Estimates, from a fitted model

For each compound: ML-estimated band gap [eV]; ML-estimated temperature of fusion [K]
CdAl2TeS3: 3.24 1400
Ce0.3Pr0.7ClO (space group P4/nmm): 2.61 1800
Fe2(TeO3)3: 2.50 1100
LaMnVO5: 2.01 1600
Mo0.13W0.87S2: 2.09 1600
Na3NbSe0.75S3.25: 2.72 1000
K0.09Rb0.91SnI3: 1.60 630
Ag2Hg2.91Zn0.09Se4: 0.74 950
NSiB6: 2.62 2000
Cd12Ge17(Bi4O29)2: 3.30 1300
Ca2As2Se5: 1.55 990
Pb0.81Sr0.19Se: 0.68 1300
Ba1.812H2.618Br0.8Cl0.2: 3.11 1100
Br2H2O7Sr: 5.14 660
BaHoAgSe3: 2.12 1500
ordered Bi2Se1.5S1.5: 0.75 1000
Sb4GeSe7: 0.79 860
Li0.29ZnCu1.71SnS4: 1.50 1200
Ce4Te4S3: 0.89 1800
YKO2: 6.05 2200
PbI0.05F1.95: 5.32 1000
CsY2HoZnO6: 4.83 2000
Tl3AsO3: 2.22 680
Zn0.98Cu1.92Si0.8075Ge0.18Bi0.0425Se4: 1.88 1200